Approximate values: calculated results with some random noise added.

Within approximate HSE06 hybrid DFT, the migration barrier along [0 0 1] for interstitial Cr (Cr_i) diffusion in α-quartz GeO2 (doubly positive, unpaired electrons: 4) comes to about 0.06 eV.
This section concerns diffusion of the C_O-v_O complex in rhombohedral LiTaO3 (net charge 0) (remark: The lowest form's or the saddle's largest moves, in the smaller cell and then in HSE06, add up to over 0.8 Å, so HSE06's value is less sure), whose migration energy in the (0 0 1) plane in approximate HSE06 hybrid DFT is 1.7 eV.
Result for diffusion of the Sc_Ga-v_Ga complex in Ga1 Sb1 (triply negative), approximate HSE06 hybrid DFT level, migration barrier in all three dimensions: 2.10 eV.
Result for diffusion of the Re_Co-v_Co complex in hcp Co, approximate r2SCAN meta-GGA level, migration barrier in all three dimensions: 0.97 eV.
[approximate HSE06 hybrid DFT] The migration barrier in all three dimensions for interstitial Sb (Sb_i) diffusion in In1 P1 (triply positive) is 0.78 eV.
Property: migration barrier in all three dimensions; system: F migration by the interstitial mechanism in TiC (Fm-3m, rock-salt); approximate r2SCAN meta-GGA value: 4.71 eV.
In this work, the migration energy in the (0 0 1) plane for interstitial Cl (Cl_i) diffusion in hexagonal BN (singly negative) at the approximate HSE06 hybrid DFT level is 0.24 eV.
The entry for Y migration by the vacancy mechanism in SnO2 (P42/mnm, rutile, on Sn's site, paired with a vacancy of Sn, charge -5) (remark: r2SCAN's barrier changed by -0.40 eV from the smaller supercell to the larger, so it may not be converged in the cell's size; The guest and the vacancy have formal charges of one sign, so they may repel, and be kept together only by the definition) records the approximate HSE06 hybrid DFT migration barrier in all three dimensions as 2.39 eV.
Approximate HSE06 hybrid DFT | interstitial He (He_i) diffusion in anatase TiO2 (net charge 0) | migration barrier in all three dimensions | about 0.3 eV
If you need the migration barrier in all three dimensions for diffusion of the F_N-v_N complex in hexagonal BN (triply positive) (remark: r2SCAN's barrier changed by -0.39 eV from the smaller supercell to the larger, so it may not be converged in the cell's size; The guest and the vacancy have formal charges of one sign, so they may repel, and be kept together only by the definition; At the highest saddle the closed shell isn't the lowest electronic state), approximate HSE06 hybrid DFT gives about 4.57 eV.
Note on N migration by the vacancy mechanism in MgO (Fm-3m, rock-salt, on O's site, paired with a vacancy of O, charge -1): migration barrier in all three dimensions with approximate HSE06 hybrid DFT is about 5.0 eV.
We consider diffusion of the Mg_Cu-v_Cu complex in Cu, for which the approximate r2SCAN meta-GGA migration barrier in all three dimensions is 1.22 eV.
In approximate HSE06 hybrid DFT, the migration barrier in all three dimensions associated with interstitial Ca (Ca_i) diffusion in zinc-blende ZnS (doubly positive) is 0.76 eV.
Approximate r2SCAN meta-GGA puts the migration barrier along [0 0 1] for Au migration by the interstitial mechanism in GeO2 (P42/mnm, rutile, charge +1) at 0.7 eV.
